Predictions of a model fitted to DFT (not first-principles results)

tetragonal Ba$_{5}$Mn$_{3}$F (space group I4/mcm); ML-DFT-r2SCAN; stiffness coefficient c$_{12}$ 13 GPa
tetragonal Rh$_{5}$GaDy$_{2}$ (space group I4/mmm); ML-DFT-r2SCAN; ε$_{2}$^inter(0.75 eV) 53
Hf2AuCo (space group Cmcm); ML-DFT-r2SCAN; electrical resistivity times electron MFP 25 ×10⁻¹⁶ Ω m²
monoclinic Cu$_{2}$Ba$_{3}$Zn$_{4}$ (space group C2/m); ML-DFT-r2SCAN; optical reflectivity R at 650 nm 71 %
La4Ni3Zn (space group Pmm2); ML-DFT-r2SCAN; highest spin moment in any atom-centred sphere 0.2 μ_B
orthorhombic Ba$_{4}$AsS$_{2}$ (space group Cmcm); ML-r2SCAN+rVV10; universal anisotropic index 0.6
Y4Pt3In16 (space group P4/mmm); ML-DFT-r2SCAN; predicted band gap in the presence of spin-orbit coupling 0.0 eV
SnCaSe2 (space group Pmc21); ML-r2SCAN+rVV10; stiffness coefficient c$_{11}$ 84 GPa
tetragonal Ba$_{2}$CuSbSe$_{4}$ (space group I$\bar{4}$); ML-DFT-HSE06; average volume per atom 31 Å^3/atom
MgRuIn2 (space group Cmcm); ML-DFT-r2SCAN; transport spin polarization P$_{t}$ 18 %
trigonal Zr$_{4}$Nb$_{8}$S$_{7}$O (space group P$\bar{3}$m1); ML-DFT-PBEsol; electronic DOS g(E$_{F}$) 0.47 per eV per atom
hexagonal Sc$_{3}$Zn$_{4}$Ru$_{2}$ (space group P$\bar{6}$m2); ML-DFT-r2SCAN; colour parameter L* 81
tetragonal Pd$_{4}$PtZn$_{3}$ (space group I4/mmm); ML-DFT-r2SCAN; optical reflectivity R at 633 nm 62 %
orthorhombic FeRu$_{2}$P (space group Cmcm); ML-DFT-r2SCAN; heat of formation with spin-orbit effects included -0.3 eV/atom
rhombohedral Ca$_{2}$YZn$_{9}$ (space group R$\bar{3}$m); ML-DFT-r2SCAN; bulk-to-shear modulus ratio 1.8
monoclinic KLu(CO$_{3}$)$_{2}$ (space group C2/c); ML-r2SCAN shifted to the HSE06 gap; ideal solar conversion efficiency of a 0.5 micron thick PV cell without phonon-assisted absorption 0 %